Estimates for ideal, clean interfaces

Formula; Method; Remark; Result
Im-3m Mo(111) on a Fd-3m HfW2(100) substrate; estimated r2SCAN+rVV10; -; work of separation (WoS) 5.04 J/m2
Rh(111) on a Li3PO4(010) substrate; estimated r2SCAN+rVV10; this method failed a lab check: a work of adhesion's change between two substrates; interfacial cleavage energy 0.8 J/m2
Fm-3m Ag(110) on a Pm-3m SmRh(110) substrate; estimated r2SCAN+rVV10; -; work of separation (WoS) 2.26 J/m2
Fm-3m Pb(111) on an I4_1/amd Mo2N(001) substrate; estimated r2SCAN+rVV10; -; work of separation (WoS) 1.84 J/m2